A fitted model's guesses (not first-principles results).

Calculations on La2Ti2SiW2O16 (space group I41/amd, no. 141) with ML-r²SCAN yield an electronic permittivity by r2SCAN of 3.93. Calculations on Al8V2In7Ga14O46 (space group Cc) with ML-HSE06 yield an electronic permittivity of 3.73. Calculations on Y2Mg17SbS19 (space group Fmm2) with ML-r²SCAN yield an electronic permittivity by r2SCAN of 4.88. Calculations on C9H18N2O2 (space group P-1) with ML-r²SCAN yield an electronic permittivity of 2.39. Calculations on SrGe2F6 (space group C2/c, no. 15) with ML-HSE06 yield an electronic permittivity of 2.40. With ML-HSE06, on the structure from r²SCAN+U, we obtain for Sm3EuZr4Ta4O24 (space group Cm, no. 8) an electronic permittivity of 4.35. Calculations on AgPb4O4F (space group P4/n) with ML-HSE06 yield an electronic permittivity of 4.87. With ML-r²SCAN and r²SCAN+rVV10, we obtain for CsRbZrTe3 (space group Pbcm, no. 57) an electronic permittivity of 5.87.